Estimates, from a fitted model

Columns: ML-estimated Poisson's ratio ν; ML-estimated coefficient of thermal conductivity [W/m·K]; ML-estimated volume per atom [Å³]; ML-estimated Young's modulus E [GPa]
LiRb₃ClBr₃: 0.29, 0.88, 34.7, 19.3
Fe₆LuC₆ (P6/mmm, no. 191): 0.27, 8.4, 9.67, 278
MnBRh₂: 0.32, 14.6, 11.82, 219
Ni₂Li₂InSb: 0.30, 23.9, 15.83, 84
SrH₄SO₆: 0.34, 1.04, 10.72, 38.8
Ge2S2O: 0.21, 3.37, 21.5, 39.7
Zn₀.₇₆S₀.₀₄Ni₆.₃₂W₀.₈₈: 0.32, 26.5, 11.52, 238
Co₀.₉O₀.₁: 0.30, 34.7, 11.10, 213
CuAs3Nb2N4: 0.28, 6.1, 14.07, 182
Bi₀.₉₉₅Zn₃Sb₀.₉₉₅Se₀.₀₀₉₆Te₀.₀₀₀₄: 0.34, 1.66, 24.4, 45.7
NiHf₂CdSb₂: 0.28, 10.4, 19.91, 147
VHo₂LaO₇: 0.30, 1.47, 13.75, 151
IrB₂ (iridium diboride): 0.32, 38.6, 9.13, 287
Zr₈Hf₂Si₂N₇: 0.24, 15.1, 13.66, 315
SiIr₀.₀₆₁C₀.₉₅₆B₀.₀₁₉: 0.19, 45.8, 11.02, 364
Pb₃Zr₁₁C₈: 0.23, 27.8, 15.84, 244
ScGa2F9: 0.13, 4.19, 13.07, 83
Eu₀.₉₇Dy₀.₀₃O₀.₉₆ (Fm3̄m, no. 225): 0.24, 2.50, 17.05, 138
VGaSr₄O₈: 0.28, 1.68, 13.94, 139
OsCl4: 0.28, 2.61, 24.5, 21.5
Ti₂BSe: 0.21, 24.5, 14.15, 232
P63/mmc CuGe: 0.30, 60, 15.20, 120
InClO: 0.26, 6.3, 19.05, 56
P2Ru2Yb: 0.24, 19.8, 15.32, 212
SeF₆ (selenium hexafluoride): 0.28, 1.47, 14.77, 10.6
Ti₂TmTe: 0.29, 6.9, 21.0, 112
Al₀.₀₀₁₅SiGa₀.₀₁₃₅C₁.₀₁₇: 0.17, 192, 10.42, 419
Ti₂Sm₂BaO₈: 0.28, 1.49, 13.08, 201
V₃Zr₂O₄N (Fm3̄m, no. 225): 0.29, 4.62, 11.15, 251
NbTiZrN: 0.29, 23.9, 15.12, 219
Cr₀.₉₄Ir₀.₀₆: 0.23, 12.2, 12.08, 283
Fe0.1Co0.9N1.007: 0.35, 20.5, 9.54, 175